| Formula | Space group | Theory | Result |
|---|---|---|---|
| Ti3S4 | I4/mmm | ML-r²SCAN, quasi-harmonic to first order | r2SCAN-calculated average linear thermal expansivity at T = 300 K 11.8 ppm/K |
| Co2RhAl | Fm-3m | ML-r²SCAN | average linear thermal expansivity at T = 300 K 9.4 ppm/K |
| AgCu3F7 | P-1 | ML-r²SCAN, quasi-harmonic to first order | r2SCAN-calculated average linear thermal expansivity at T = 300 K 18.1 ppm/K |
| VCrGe2 | P2_1 | ML-r²SCAN | average linear thermal expansivity at T = 300 K 15.5 ppm/K |